Formula, Symmetry, System, Method, Remark, Result
Ca6Sn2Ge, "P-62m, no. 189", -, ML-r²SCAN, -, "average lattice thermal conductivity κL at 300 K without isotope scattering (Boltzmann transport equation, r2SCAN) 1.58 W/mK"
LiGaBrClO, "P321, no. 150", -, ML-HSE06, -, predicted Eg 4.62 eV
junction between β-Ga2O3 and β-(Al0.75Ga0.25)2O3 on β-Ga2O3(001), -, -, an ML model of a dielectric-dependent hybrid with spin–orbit coupling, this method failed a lab check, conduction-band offset (β-Al1.5Ga0.5O3 minus β-Ga2O3) 1.26 eV
Tb2(CN2)3, "Pmn2_1, no. 31", -, ML-r²SCAN, without LO-TO splitting, highest Γ-point phonon frequency 2292 cm⁻¹
BaMg2N2, "P-3m1, no. 164", "(0001)-oriented surface, from the bulk band edges", ML-HSE06, -, ionization potential (IP) 2.73 eV
HfSi5, "Cmmm, no. 65", -, ML-PBEsol, -, resistivity ρ at 300 K 16.5 μΩ·cm
B10H8O8Zn, "C2/c, no. 15", -, ML-r2SCAN+rVV10, -, valence-band hole effective mass 4.9 mₑ
La4Bi2AsTe, "C2/m, no. 12", -, ML-r2SCAN+rVV10, -, E_f -1.58 eV atom⁻¹